trigonal SnO2(0001) surface (space group P-3m1), from the bulk band edges | ML-HSE06 | E_vac − E_VBM 9.63 eV
cubic ZnV6Sb (space group Pm-3) | ML-r2SCAN | bare plasma frequency ω_pl 2.07 eV
bilayer of Lu2Se | ML-r2SCAN+rVV10 (remark: this method failed a lab check) | work of separation 0.402 J m-2
orthorhombic Ag2NiTi (space group Pmmn) | ML-r2SCAN | E_f -0.09 eV/atom
FePtP6 (space group P2/c) | ML-r2SCAN | K_0 159 GPa
orthorhombic Cr7H9Se (space group Ama2) | ML-r2SCAN+rVV10 | predicted band gap 0.00 eV
orthorhombic Ag2RhSc (space group Pnma) | ML-r2SCAN | bare plasma frequency ω_pl 3.10 eV
tetragonal Fe3Lu5O (space group I4/mcm) | ML-r2SCAN | bare plasma frequency ω_pl 1.57 eV